Rough figures, taken from calculations and perturbed at random

formula & symmetry & system & functional & remark & result \\
\hline
GeO2 & P42/mnm & La interstitial in the +3 charge state, rutile & approximate r2SCAN & r2SCAN's barrier changed by -0.31 eV from the smaller supercell to the larger, so it may not be converged in the cell's size; In r2SCAN a form with the displaced host atom further from the guest, or the host further rearranged, lies up to 0.1 eV below the lowest compact form & rate-limiting migration barrier (in all three dimensions) 2.73 eV \\
ZrO2 & P21/c & interstitial lanthanum diffusion, monoclinic, charge +3 & approximate HSE06 & - & migration barrier (along [1 -1 0]) 2.6 eV \\
SiGe, ordered as zinc blende (the real alloy is random) & - & diffusing Ar interstitials, q = 0 & approximate HSE06 & - & rate-limiting migration barrier (in all three dimensions) 1.49 eV \\
In2O3 & Ia-3 & interstitial Pd diffusion, bixbyite, charge +2, unpaired electrons: 2 & approximate r2SCAN & The lowest form's or the saddle's largest moves, in the smaller cell and then in HSE06, add up to over 0.8 Å, so HSE06's value is less sure; If the spin changes on the way, to 0 unpaired electrons, the barrier in r2SCAN could be as low as 1.35 eV; If the spin changes on the way, to 0 unpaired electrons, the barrier in HSE06 could be as low as 1.25 eV & migration barrier (in all three dimensions) 1.51 eV \\